Surrogate-model predictions

estimated r2SCAN+rVV10 run on P21/c Pd7Se2(001) on Fd-3m NdPt2(100) finished: work of separation = 3.3 J/m^2
estimated r2SCAN+rVV10 run on P63/mmc TaS2(0001) on C2/c GdNbO4(110) (remark: this method failed a lab check: work of separation) finished: work of separation = 0.5 J/m^2
estimated r2SCAN+rVV10 run on monoclinic Al2O3 (100)/tetragonal Ba2SnO4 (001) stack finished: work of separation = 0.7 J/m^2
estimated r2SCAN+rVV10 run on hexagonal CaAgAs (10-10)/hexagonal CdS (0001)A stack finished: work of separation = 1.3 J/m^2
estimated r2SCAN+rVV10 run on antiperovskite Na3OCl (100)/tetragonal SnO2 (100) stack finished: work of separation = 1.2 J/m^2
estimated r2SCAN+rVV10 run on tetragonal MoSi2 (001)/monoclinic Y2GeO5 (110) stack (remark: this method failed a lab check: work of separation) finished: work of separation = 1.7 J/m^2
estimated r2SCAN+rVV10 run on V(110) on CoSi2(111) (fluorite structure) (remark: this method has passed no lab check, and failed one on pairs that react) finished: work of separation = 4.6 J/m^2
estimated r2SCAN+rVV10 run on fcc Pt (110)/tetragonal SnO2 (110) stack (remark: this method failed a lab check: work of separation) finished: work of separation = 1.7 J/m^2
estimated r2SCAN+rVV10 run on I4/mcm Ta2Ni(110) on P63mc CuI(10-10) (remark: this method failed a lab check: work of separation) finished: work of separation = 2.6 J/m^2
estimated r2SCAN+rVV10 run on orthorhombic PdGe (111)/α-Ta (100) stack finished: work of separation = 4 J/m^2
estimated r2SCAN+rVV10 run on P63/mmc Ti2AlC(0001) on Pm-3m PrB6(111) finished: work of separation = 4 J/m^2
estimated r2SCAN+rVV10 run on tetragonal Ni3P (101)/rhombohedral Ni3C (01-12) stack finished: work of separation = 4 J/m^2
estimated r2SCAN+rVV10 run on Fm-3m Cu(110) on P63/mmc SrIn2P2(0001) (remark: this method failed a lab check: work of separation) finished: work of separation = 2.4 J/m^2
estimated r2SCAN+rVV10 run on Pnnm FeP2(101) on I-42m Cu2CdSnS4(001) finished: work of separation = 0.9 J/m^2
estimated r2SCAN+rVV10 run on fluorite-type NiSi2 (111)/C40 NbGe2 (10-10) stack finished: work of separation = 2.4 J/m^2
estimated r2SCAN+rVV10 run on P42/ncm AuI(001) on F-43m AlAs(100) finished: work of separation = 0.3 J/m^2
estimated r2SCAN+rVV10 run on orthorhombic V6Si5 (010)/trigonal GaAsO4 (01-12) stack (remark: this method failed a lab check: work of separation) finished: work of separation = 2.4 J/m^2
estimated r2SCAN+rVV10 run on Au (111)/TaN-terminated Ta2N (11−21) interface (remark: this method has passed no lab check, and failed one on pairs that react) finished: work of separation = 3.1 J/m^2
estimated r2SCAN+rVV10 run on hexagonal Be (0001)/cubic Ir (110) stack finished: work of separation = 5.2 J/m^2
estimated r2SCAN+rVV10 run on Li (110)/TiSi (210) interface (remark: this method has passed no lab check, and failed one on pairs that react) finished: work of separation = 1.8 J/m^2
estimated r2SCAN+rVV10 run on cubic FeNi3 (100)/NaCl-type LaBi (100) stack finished: work of separation = 2.1 J/m^2
estimated r2SCAN+rVV10 run on InSe (0001) [P63/mmc]/rhombohedral TlBiTe2 (01-12) stack finished: work of separation = 0.2 J/m^2
estimated r2SCAN+rVV10 run on cubic CoSi (111)/1T-PtTe2 (0001) stack finished: work of separation = 1.7 J/m^2
estimated r2SCAN+rVV10 run on P63/mmc Co(0001) on Pm-3m RbCaF3(100) (remark: this method failed a lab check: work of separation) finished: work of separation = 0.5 J/m^2